At the ML-r2SCAN with HSE06's shift level, melt-quenched amorphous Ge0.5Si0.21Te0.1Se0.19 (remark: a learned potential made the glass; this method failed a lab check) shows a predicted band gap energy by the Tauc method of 0.69 eV.

According to ML-r2SCAN with HSE06's shift, amorphous Ta68Ge32 oxide (remark: a learned potential made the glass; this method failed a lab check) has a predicted band gap energy by the Tauc method of 4.88 eV.

At the ML-r2SCAN with HSE06's shift level, melt-quenched amorphous As0.12S0.88 (remark: a learned potential made the glass; this method failed a lab check) shows a predicted band gap energy by the Tauc method of 2.37 eV.

According to ML-r2SCAN with HSE06's shift, amorphous Fe47Al36B17 oxide (remark: a learned potential made the glass; this method failed a lab check) has a predicted band gap energy by the Tauc method of 4.13 eV.

According to ML-r2SCAN with HSE06's shift, amorphous Zr31Se50Te19 (remark: a learned potential made the glass; this method failed a lab check) has a predicted band gap energy by the Tauc method of 1.49 eV.

According to ML-r2SCAN with HSE06's shift, melt-quenched amorphous Ge0.08Te0.83Se0.09 (remark: a learned potential made the glass; this method failed a lab check) has a predicted band gap energy by the Tauc method of 0.57 eV.

According to ML-r2SCAN with HSE06's shift, melt-quenched amorphous Si0.71Na0.16Mg0.07Y0.06O1.66 (remark: a learned potential made the glass; this method failed a lab check) has a predicted band gap energy by the Tauc method of 6.54 eV.

According to ML-r2SCAN with HSE06's shift, melt-quenched amorphous zirconium hafnium oxynitride (Hf/(Zr+Hf) = 0.23, N/(N+O) = 0.19) (remark: a learned potential made the glass; this method failed a lab check) has a predicted band gap energy by the Tauc method of 3.69 eV.

According to ML-r2SCAN with HSE06's shift, melt-quenched amorphous In0.6Te0.26Mg0.14O1.56 (remark: a learned potential made the glass; this method failed a lab check) has a predicted band gap energy by the Tauc method of 2.92 eV.

At the ML-r2SCAN with HSE06's shift level, amorphous Si57Ca30Al13 oxynitride with 43% N (remark: a learned potential made the glass; this method failed a lab check) shows a predicted band gap energy by the Tauc method of 5.08 eV.

At the ML-r2SCAN with HSE06's shift level, melt-quenched amorphous Sn0.71In0.13Si0.1Ga0.06O1.905 (remark: a learned potential made the glass; this method failed a lab check) shows a predicted band gap energy by the Tauc method of 2.44 eV.

At the ML-r2SCAN with HSE06's shift level, amorphous Cr53Ge47 oxide (remark: a learned potential made the glass; this method failed a lab check) shows a predicted band gap energy by the Tauc method of 3.91 eV.

At the ML-r2SCAN with HSE06's shift level, amorphous Zn60Sb16Zr14Lu10 oxide (remark: a learned potential made the glass; this method failed a lab check) shows a predicted band gap energy by the Tauc method of 3.25 eV.

At the ML-r2SCAN with HSE06's shift level, melt-quenched amorphous Sn0.66Ge0.2Sr0.14O1.86 (remark: a learned potential made the glass; this method failed a lab check) shows a predicted band gap energy by the Tauc method of 2.74 eV.

According to ML-r2SCAN with HSE06's shift, amorphous Se22Te67In11 (remark: a learned potential made the glass; this method failed a lab check) has a predicted band gap energy by the Tauc method of 0.63 eV.

At the ML-r2SCAN with HSE06's shift level, amorphous Ga5Sb6Se89 (remark: a learned potential made the glass; this method failed a lab check) shows a predicted band gap energy by the Tauc method of 1.32 eV.